Neural-network predictions for materials that may not exist:

ML-r²SCAN gives BaFeRhSi2 in No. 119 an electrical resistivity times electron MFP of 37 ×10⁻¹⁶ Ω m².
ML-r²SCAN gives YbMgIn2Pt2 in No. 10 an electrical resistivity times electron MFP of 15 ×10⁻¹⁶ Ω m².
ML-r²SCAN gives Al6ZnGe in No. 187 an electrical resistivity times electron MFP of 7 ×10⁻¹⁶ Ω m².
ML-r²SCAN predicts that CaPd2Al in No. 166 has an electrical resistivity times electron MFP of 11 ×10⁻¹⁶ Ω m².
ML-r²SCAN+rVV10 predicts that BaLaNi2P2 in No. 164 has an electrical resistivity times electron MFP of 25 ×10⁻¹⁶ Ω m².
ML-r²SCAN gives Ca3Cr3As3Pd8W3 in No. 99 an electrical resistivity times electron MFP of 28 ×10⁻¹⁶ Ω m².
ML-r²SCAN predicts that Ti4Zn3Sb2Pd12Rh12 in P1 has an electrical resistivity times electron MFP of 21 ×10⁻¹⁶ Ω m².
ML-r²SCAN gives Mn4ZnGeRuC in No. 119 an electrical resistivity times electron MFP of 26 ×10⁻¹⁶ Ω m².
ML-r²SCAN predicts that CaAg2InF8 in No. 65 has an electrical resistivity times electron MFP of 96 ×10⁻¹⁶ Ω m².
ML-r²SCAN gives Y7Rh2S2 in Imm2 an electrical resistivity times electron MFP of 48 ×10⁻¹⁶ Ω m².
ML-r²SCAN+rVV10 gives Ga4RhP in P4/nmm an electrical resistivity times electron MFP of 15 ×10⁻¹⁶ Ω m².
ML-r²SCAN predicts that Ba3AlGe3 in No. 12 has an electrical resistivity times electron MFP of 104 ×10⁻¹⁶ Ω m².
ML-r²SCAN predicts that AlS5Zn4 in No. 123 has an electrical resistivity times electron MFP of 38 ×10⁻¹⁶ Ω m².
ML-r²SCAN predicts that Sr3Mg2As3Pt6 in P1 has an electrical resistivity times electron MFP of 35 ×10⁻¹⁶ Ω m².
ML-r²SCAN gives Cu2Ca3Zn4 in No. 12 an electrical resistivity times electron MFP of 13 ×10⁻¹⁶ Ω m².
ML-r²SCAN gives CaMg8Zn4 in No. 139 an electrical resistivity times electron MFP of 15 ×10⁻¹⁶ Ω m².
ML-r²SCAN predicts that Al4AuC3 in No. 194 has an electrical resistivity times electron MFP of 23 ×10⁻¹⁶ Ω m².
ML-r²SCAN predicts that Mn3CoRh12 in No. 123 has an electrical resistivity times electron MFP of 9 ×10⁻¹⁶ Ω m².
ML-r²SCAN gives Sr2C in P4/mmm an electrical resistivity times electron MFP of 27 ×10⁻¹⁶ Ω m².
ML-r²SCAN gives CaPdRhAs2 in I4/mmm an electrical resistivity times electron MFP of 16 ×10⁻¹⁶ Ω m².
ML-r²SCAN gives Pt2ZnGe in No. 225 an electrical resistivity times electron MFP of 8 ×10⁻¹⁶ Ω m².
ML-r²SCAN gives Gd5Sb2O12 in C2/m an electrical resistivity times electron MFP of 88 ×10⁻¹⁶ Ω m².
ML-r²SCAN gives PdSnGe4 in No. 30 an electrical resistivity times electron MFP of 30 ×10⁻¹⁶ Ω m².
ML-r²SCAN predicts that Ca6Sc9P in No. 187 has an electrical resistivity times electron MFP of 54 ×10⁻¹⁶ Ω m².
ML-r²SCAN gives AlGaAg3Au in No. 224 an electrical resistivity times electron MFP of 13 ×10⁻¹⁶ Ω m².
ML-r²SCAN gives Sr2PdZn3Ge4 in No. 115 an electrical resistivity times electron MFP of 17 ×10⁻¹⁶ Ω m².
ML-r²SCAN gives YNi2As2 in No. 129 an electrical resistivity times electron MFP of 17 ×10⁻¹⁶ Ω m².
ML-r²SCAN gives BaSrGa6Co6O2 in Amm2 an electrical resistivity times electron MFP of 57 ×10⁻¹⁶ Ω m².
ML-r²SCAN predicts that Ti18Cu3Ir6Ru4 in C2/m has an electrical resistivity times electron MFP of 27 ×10⁻¹⁶ Ω m².
ML-r²SCAN predicts that PdRhAl in No. 189 has an electrical resistivity times electron MFP of 14 ×10⁻¹⁶ Ω m².
ML-r²SCAN gives CaBa8Sn2 in No. 123 an electrical resistivity times electron MFP of 84 ×10⁻¹⁶ Ω m².
ML-r²SCAN predicts that Ba2Ir3Zn4Sn in No. 115 has an electrical resistivity times electron MFP of 21 ×10⁻¹⁶ Ω m².